Q: What does ML-r2SCAN+D3 give for glassy Ge₁₈As₂₇Se₁₁S₄₄ (at.%) (remark: a learned potential made the glass)?
A: The E_form is -0.14 eV/atom.